According to ML-r2SCAN with HSE06 band edges, Ge(111) contacted by AgZn (remark: this method failed a lab check) has a barrier height Φ$_{Bn}$ of 0.7 eV.